Estimates, from a fitted model

# ML-estimated high-frequency dielectric constant; ML-estimated shear modulus [GPa]; ML-estimated thermal conductivity κ [W/mK]; ML-estimated melting temperature T_m [K]
TbYbO3: 3.9 74 3.38 2629
Mg0.9925Cr0.0075O: 2.9 130 37.3 3016
Mg0.53Fe0.47O: 3.9 80 8.2 2086
Mo2BiNdO9: 4.7 33 1.34 1358
PbV2O5: 4.8 36 2.48 1553
As(ScO2)3: 4.0 56 3.34 1823
Nb7NdCa6O25: 4.4 64 1.35 1815
Ba0.95S0.05GeSi3O9: 2.7 59 2.82 1689
KTlC4N3.2S0.8: 3.0 5.3 1.22 481
AlAs6Ga5: 10 45 11.8 1428
Ge2SSb2Te4: 32 20 0.497 780
Zn7Mg2Te9: 6.7 20 4.33 1387
RbGaS3: 4.0 11 1.14 871
Al0.5888B0.0512In0.13Ga0.23N: 4.6 110 8.5 2055
ZrNa5P3: 6.4 21 2.02 1209
AuZr2S5: 8 22 2.73 1518